Estimates for ideal, clean interfaces

Calculations on P-3m1 PtSe2(0001) on C2/m Nb2Se(001) with estimated r²SCAN+rVV10 yield a work of separation per unit area of 0.8 J/m^2. Calculations on a P-3m1 Zr5Te6(10-10)/P42/mnm TaO2(110) stack with estimated r²SCAN+rVV10 yield a work of separation per unit area of 1.7 J/m^2. Calculations on a Cmcm ScGe(001)/I4/mmm NbPd3(001) stack with estimated r²SCAN+rVV10 yield a work of separation per unit area of 3.4 J/m^2. With estimated r²SCAN+rVV10, we obtain for an I4/mcm Cr5B3(001)/Pm-3m ScPd3(100) stack a work of separation per unit area of 4.6 J/m^2. Calculations on a film of Ir(111) on Mo-terminated SrMoO3(001) with estimated r²SCAN+rVV10 (remark: this method has passed no lab check, and failed one on pairs that react) yield an interface separation energy of 2.8 J/m^2. Calculations on a P4/mbm V3B2(100)/Fm-3m Rh(110) stack with estimated r²SCAN+rVV10 yield a work of separation per unit area of 6.2 J/m^2. With estimated r²SCAN+rVV10, we obtain for a film of Pd(001) on Ta-terminated tungsten carbide-type TaN(10−12) (remark: this method has passed no lab check, and failed one on pairs that react) an interface separation energy of 5 J/m^2. Calculations on a P6/mmm LaZn5(11-21)/P4/mmm TiAl(101) stack with estimated r²SCAN+rVV10 yield a work of separation per unit area of 2.7 J/m^2. With estimated r²SCAN+rVV10, we obtain for a P4/nmm ZrS(001)/Fm-3m Co(110) stack a work of separation per unit area of 2.3 J/m^2. Calculations on a P4/mbm Nb3B2(100)/C2/m CuAl(11-2) stack with estimated r²SCAN+rVV10 yield a work of separation per unit area of 4.1 J/m^2. With estimated r²SCAN+rVV10, we obtain for a P63/mmc Be(0001)/P63/mmc K3Sb(0001) stack (remark: this method failed a lab check: work of separation) a work of separation per unit area of 0.8 J/m^2. With estimated r²SCAN+rVV10, we obtain for an Amm2 BaTiO3(010)/Fddd Sc2Te3(001) stack a work of separation per unit area of 1.2 J/m^2.